ML-r²SCAN predicts that PtRhSr₆ (space group P-31c) has a N(EF) of 0.559 per eV per atom. ML-r²SCAN predicts that Ti2RhBe2 (space group P4/mbm) has a N(EF) of 0.454 per eV per atom. ML-r²SCAN predicts that Fe4Co5Si (space group C2/m) has a N(EF) of 0.299 per eV per atom. ML-r²SCAN predicts that FeRuTa₂Zn₈ (space group R3) has a N(EF) of 0.355 per eV per atom. ML-r²SCAN predicts that Hf6Mg6Fe5Co5IrRh (space group Immm) has a N(EF) of 0.461 per eV per atom. ML-r²SCAN predicts that Cu₃Ni₂Pd₄ (space group P-6m2) has a N(EF) of 0.68 per eV per atom. ML-r²SCAN gives Fe₂LaZn₈ (space group Pbam) a N(EF) of 0.423 per eV per atom. ML-r²SCAN+rVV10 predicts that PrSTe₂ (space group Cmcm) has a N(EF) of 0.167 per eV per atom. ML-r²SCAN predicts that Ba₁₄Cu₆N₃ (space group P3m1) has a N(EF) of 0.535 per eV per atom. ML-r²SCAN predicts that Cu4Ni2Ca5 (space group P2/m) has a N(EF) of 0.489 per eV per atom. ML-r²SCAN predicts that CoGa₈V (space group Pm-3m) has a N(EF) of 0.275 per eV per atom. ML-r²SCAN+rVV10 predicts that AuBi₂Sr (space group P4/nmm) has a N(EF) of 0.492 per eV per atom.